ML estimates for materials that may not exist:

- Cr7Mn2Si3 (P42/mmc): ML-DFT (r2SCAN) 66 component of the elastic stiffness tensor in Voigt notation 119 GPa